Approximate values from a learned model.

At the ML-r²SCAN+rVV10 level, amorphous Si-Ba-O (cation ratio Si:Ba = 61:39) (remark: a learned potential made the glass) shows a formation energy of -3.16 eV/atom.